# Predictions of a model fitted to DFT for possibly hypothetical materials

ML-r²SCAN+rVV10 run on AsSe [P2_1/c], 300 K finished: isotopically pure κ_ph = 0.9 W m⁻¹ K⁻¹
ML-r²SCAN+rVV10 run on Ga2AlSbTe6 [Pm], at 300 K finished: isotopically pure κ_ph = 1.4 W m⁻¹ K⁻¹
ML-r2SCAN meta-GGA run on MnCaAsI [P4/nmm], 300 K finished: isotopically pure κ_ph = 2.9 W m⁻¹ K⁻¹
ML-r2SCAN meta-GGA run on NdCsO2 [P2_1/c] finished: isotropic average of the lattice thermal conductivity tensor at 300 K without isotopic disorder (phonon Boltzmann equation, r2SCAN meta-GGA) = 1.6 W m⁻¹ K⁻¹